Output of a DFT surrogate (not first-principles results).

Within ML-r²SCAN, the (10-10) surface of Li2PtSi3 [P63/mmc] is found to have a WF of 3.89 eV. Within ML-HSE06+SOC, the junction between GaAs0.1875P0.8125 and In0.375Al0.625As0.6875P0.3125, pseudomorphic on InP(110) (remark: this method failed a lab check) is found to have a valence-band edge of GaAs0.1875P0.8125 above that of In0.375Al0.625As0.6875P0.3125 of 0.30 eV.